Approximate values: calculated results with some random noise added.

Approximate r2SCAN | chlorine on the oxygen site complexed with calcium on the gallium site in beta-Ga2O3 (#12) | (1+/2+) CTL above the VBM | -0.68 eV
The approximate r2SCAN result for the dopant–vacancy binding energy (positive for a bound pair) of migration of the In(Al)–V(Al) pair in Al is about 0.3 eV.
The table lists the approximate HSE06 pair binding energy (positive if bound) for (S(O)–V(Si))²⁻ from S(O)⁰ + V(Si)²⁻ for a silicon vacancy complexed with sulfur on the oxygen site in α-quartz SiO2 (#154) (remark: the host may rearrange around v_Si(-2)) as about 4.7 eV.
Next is Mn substituting for Ga or In at the In0.5Ga0.5P/GaAs(001) interface (at a coverage of 1.56 × 10¹⁴ atoms cm⁻²), where approximate r2SCAN puts the energy difference ΔE when replacing Ga in the fourth GaAs atomic layer, measured from the main interface site at about 0.18 eV.
Result for interstitial vanadium diffusion in zircon-type HfSiO4 (q=+2, unpaired electrons: 3), approximate HSE06 level, migration barrier height along [0 0 1]: 1.11 eV.
Approximate HSE06 predicts the pair binding energy (positive if bound) for neutral defects for lithium in an interstitial position complexed with germanium on the silicon site in α-quartz SiO2 to be 1.6 eV.
Note on phosphorus on the silicon site complexed with beryllium on the silicon site in 4H-SiC (#186): pair binding energy (positive if bound) for neutral defects with approximate HSE06 is 3.15 eV.
The approximate dielectric-dependent hybrid + spin-orbit coupling data give the electron barrier from the first layer into the second layer for the KTaO3/PbTiO3 interface, coherently strained to (001)-oriented SrTiO3 (remark: this method failed a lab check: barrier for electrons) as about -0.34 eV.
Note on migration of the Pd(Rh)–V(Rh) pair in Rh: monovacancy formation energy with approximate r2SCAN is about 1.88 eV.
System: Zn in place of Al or Ga at the interface of AlN on GaN(0001) (2.85×10¹⁴ per cm²); functional: approximate r2SCAN; ΔE_seg (AlN bulk → interface): about -0.25 eV.
The approximate r2SCAN+rVV10 with HSE06 band edges value of the electron barrier from the bottom layer into the top layer for 1L-GeH/1L-MgPSe3 is 0.8 eV.
The approximate r2SCAN+rVV10 functional places the W_ad (unrelaxed) for monolayer MoTe2 on Au(110) at 0.2 J/m^2.
For the migration energy barrier E_m parallel to the (0 0 1) plane for Si migration by the vacancy mechanism in AlN (P63mc, wurtzite, on Al's site, paired with a vacancy of Al, charge -2), the approximate HSE06 value is 3.45 eV.
With exchange and correlation described by approximate r2SCAN, the ΔE_seg (GaAs bulk → interface) for P_As at the Al0.25Ga0.75As/GaAs(001) interface (at a coverage of 0.78 × 10¹⁴ atoms cm⁻²) is -0.02 eV.
The hole barrier from the film into the substrate that approximate r2SCAN+rVV10 with HSE06 band edges assigns to PbS (111) (Fm-3m) covered by SrZn2P2 (0001) (P-3m1) is -0.1 eV.
The approximate r2SCAN+rVV10 with HSE06 band edges number for the hole barrier from the bottom layer into the top layer of 1L-SiH/1L-GaSe (remark: this method failed a lab check: barrier for holes) is about -1.09 eV.
For reference, the approximate r2SCAN+rVV10 with HSE06 band edges electron barrier from the substrate into the film for ZnSb2O6 (100) (P4_2/mnm) covered by FeF2 (001) (P4_2/mnm) is about 2.69 eV.
For the InP/In0.5Al0.375Ga0.125As interface, coherently strained to (001)-oriented InP, the hole barrier from the first layer into the second layer at the approximate HSE06 + spin-orbit coupling level of theory is -0.15 eV.
